compound  symmetry  method  bulk modulus [GPa]
YRuSb2  P4/nmm  ML-r2SCAN  88
PtAu2Sc  No. 225  ML-r2SCAN  159
LaMgGePd  No. 216  ML-r2SCAN  74
Y8As3TeS4  C2/m  ML-r2SCAN  83